## amorphous La61Al21Hf18 oxide
ML-r2SCAN+rVV10 results
remark: a learned potential made the glass
formation energy: -3.6 eV/atom